Machine-learning estimates, not calculations

compound	functional	work of separation W_sep [J/m2]
Fm-3m Co2FeAl(110) on Fd-3m ZrMo2(110)	ML-predicted r2SCAN+rVV10	4.17